ML-r2SCAN+rVV10 with HSE06 band edges predicts that Li on Mg's site in LaMg3Bi3 in R-3 (remark: further charges may be stable) has an acceptor ionization energy (0/−) of 0.00 eV.
ML-DFT-r2SCAN gives amorphous ZrO₂ covered by crystalline HfTiC₂ (remark: a learned potential made the glass; this method failed a lab check) an effective work function (EWF) of 4.59 eV.
ML-DFT-r2SCAN gives tetragonal intermetallic Ru₄CoAl₅ in P4/mmm, no. 123 an E_form of -0.65 eV/atom.
ML-DFT-r2SCAN predicts that amorphous HfSiO₄ covered by MgRu (remark: a learned potential made the glass; this method failed a lab check) has an effective work function (EWF) of 3.73 eV.
ML-r2SCAN+U+rVV10 gives orthorhombic magnesium vanadium oxide (MgVO₃) in Imma, no. 74 an average electron effective mass of 3.8 m_e.
ML-r2SCAN on a learned potential's paths predicts that Sc interstitial migration in orthorhombic intermetallic Sc₃Ag₂Sn in Cmmm, no. 65 (path: the easiest) has a migration barrier Em of 0.38 eV.
ML-DFT-r2SCAN predicts that KCaSbCl6 in P312 has an electronic dielectric permittivity εel (r2SCAN meta-GGA) of 2.96.
ML-r2SCAN+rVV10 predicts that tetragonal Zr₃GeO₈ (001)/orthorhombic Sr₃As₄ (110) (remark: this method failed a lab check) has a work per unit area to separate the interface into two free surfaces of 0.98 J/m2.
ML-r2SCAN+rVV10 predicts that C7H9NO in Pc has an average electron effective mass of 4.2 m_e.
ML-DFT-r2SCAN gives Sc4Pt2ZnGa in R-3m an intraband plasma frequency of 4.28 eV.
ML-DFT-r2SCAN gives monoclinic K1 La1 Mg1 O6 Te1 in Pc, no. 7 (remark: without LO-TO splitting) a top zone-centre optical mode of 739 1/cm.
ML-r2SCAN with HSE06 band edges gives Ga on Si's site in NaSi in C2/c (remark: further charges may be stable) an acceptor ionization energy (0/−) of 0.67 eV.
ML-r2SCAN+rVV10 with HSE06 band edges gives the Tl (10-10)/ML ZrS₃ contact (remark: this method failed a lab check) an Ec − EF at the interface of 0.05 eV.
ML-r2SCAN and HSE06 gives Ca2Ti3Sn4O12 in P31m an εs of 24.7.
ML-DFT-r2SCAN gives monoclinic Lu1 O7 Si2 Y1 in C2, no. 5 an average electron effective mass of 0.50 m_e.
ML-DFT-r2SCAN predicts that the (010) face of orthorhombic Ca1 Gd1 O7 Ta1 Ti1 in Imma, no. 74 (from the bulk band edges) has a VBM depth below vacuum of 6.39 eV.
ML-DFT-r2SCAN gives a dilute Mn solute in Ir in Fm-3m a heat of solution ΔH_sol from the pure element of -0.92 eV.
ML-HSE06+SOC predicts that GaN/In0.25Al0.375Ga0.375N on In0.0625Ga0.9375N(0001) (remark: this method failed a lab check) has a conduction-band edge of In₀.₂₅Al₀.₃₇₅Ga₀.₃₇₅N above that of GaN of -0.23 eV.
ML-DFT-r2SCAN gives the a-SiO₂/a-HfO₂ heterostructure with a ternary oxide interlayer of 75 cation% Yb and 25 cation% Li (remark: a learned potential made the glass; this method failed a lab check; the HfO2 is largely crystalline) a ΔVt of -0.505 V.
ML-r2SCAN+rVV10 with HSE06 band edges gives the In (101)–X1 oxyorthosilicate-type La₂SiO₅ (−101) interface an Ec − EF at the interface of 2.45 eV.
ML-DFT-r2SCAN gives CaCu3 in Cmcm an E_form of -0.04 eV/atom.
ML-DFT-r2SCAN gives monoclinic silver chromium palladium fluoride (AgCrPdF₆) in C2/c, no. 15 an average electron effective mass of 9.8 m_e.
ML-r2SCAN, from the Fermi surface predicts that hexagonal intermetallic HfAuZn in P6₃/mmc, no. 194 has an average plasma frequency ωp of 5.22 eV.
ML-DFT-r2SCAN gives the (20-1) face of triclinic tin germanide (Sn₃Ge₂) in P-1, no. 2 a specific surface energy of 0.73 J/m2.
ML-r2SCAN with HSE06 band edges gives Mn on Ni's site in BaNiO2 in Cmcm (remark: further charges may be stable) an acceptor ionization energy (0/−) of 1.95 eV.
ML-r2SCAN+rVV10 gives the Mg (0001)–zircon-type ZrSiO₄ (101) interface (remark: this method failed a lab check) a reversible work per unit area to separate the interface into two free surfaces of 1.05 J/m2.
ML-DFT-r2SCAN gives the Mo–As antisite pair in hexagonal calcium molybdenum arsenide (CaMo₂As₂) in P-6m2, no. 187 (charge: 0) an E_f (close antisite pair) of 4.90 eV.
ML-r2SCAN+rVV10 with HSE06 band edges predicts that rhombohedral RbTmS₂ (0001)/cubic InP (100) (remark: 4f levels left out) has a valence-band edge of RbTmS₂ above that of InP of 0.77 eV.
ML-DFT-r2SCAN predicts that the (103) face of monoclinic Hf1 N1 Nb1 O3 in P2₁, no. 4 has a specific surface energy of 1.50 J/m2.
ML-r2SCAN+rVV10 gives non-crystalline As₂₃Sb₄₃Se₃₄ (remark: a learned potential made the glass) a formation energy of -0.03 eV/atom.
ML-r2SCAN+rVV10 with HSE06 band edges predicts that α-W (110) on cubic BAs (111)B, coincidence cell 2 (remark: this method failed a lab check) has an Ec − EF at the interface of 1.21 eV.
ML-DFT-r2SCAN predicts that the BeTe (001)–ScAu interface has an interfacial energy per unit area (γ_int) of 0.03 J/m2.